Estimates, from a fitted model

Columns: ML-estimated static dielectric constant; ML-estimated energy of formation [eV/atom]
Sr2MgGe1.2Si0.8O7 | 8.5, -2.99
Gd2ZnSnO6 | 17.6, -2.89
HgO4Rb2Si | 8.8, -2.06
Ga3O8Pb2Y | 22.5, -2.19
Ca3O9Sb2Zn | 15.7, -2.48
Na2O11V4 | 11.3, -2.39
Fe2O6PbSr | 29.9, -1.83
Zr0.38Ti0.62PbO3 | 307, -2.59
Zr0.9Cu0.1O2 | 21.0, -3.54
SrHf0.59Ti0.41O3 | 55, -3.59
Ba3CuPtO6 (space group R-3c) | 13.7, -2.09
Ba1.99Sr0.01YbNbCe0.018O6.04 | 34.6, -3.46
Nd2MnNiO6 | 18.5, -2.81
B3O10Sr4Y | 10.5, -3.26
Nb2S2O9 | 14.3, -2.06
PbAuBrF8 | 6.3, -1.38
F0.95Br0.05 | 3.31, -0.39
B3ErO10Sr4 | 10.5, -3.25
InNbO7Y2 | 27.4, -3.20
GdTiTaSe6 | 34.0, -1.29
CaNiO8Si3 | 7.6, -2.94
NaAsP2O7 | 7.6, -2.18
Ca5O15Sb2Ta2 | 23.2, -2.93
CrEuS6Ti | 23.5, -1.37